Formula  Space group  Functional  Bulk modulus [GPa]
YZn2Ge  P4/mmm  ML-DFT-r2SCAN  78
Ta4Ge3SF  R3m  ML-DFT-r2SCAN  84
CaLaAg4Si4  P4/mmm  ML-DFT-r2SCAN  91
CoTiSe  R3m  ML-DFT-PBEsol  85
Zr6AuSn2  P-31m  ML-DFT-r2SCAN  113
Ag3Fe5O9  C2/c  ML-r2SCAN+rVV10  128
Ca5Zn4RuPb4  R-3m  ML-DFT-r2SCAN  48
Mo3TcB2  P-3m1  ML-DFT-r2SCAN  304
La3TlGaSiHg11  P-1  ML-r2SCAN+rVV10  56
SrLaMnAlO6  P4/nmm  ML-r2SCAN+rVV10  204
Ca2InBiPt5  P3m1  ML-DFT-r2SCAN  112
bismuth cobaltite (BiCoO3)  Pnma  ML-r2SCAN+U  164
ScCo5Ga7  Imm2  ML-DFT-r2SCAN  137
KCuGe  P213  ML-DFT-r2SCAN  40
K3CaCe2O6  C2/m  ML-r2SCAN+U  74
N6CuSc  Fm-3m  ML-DFT-r2SCAN  94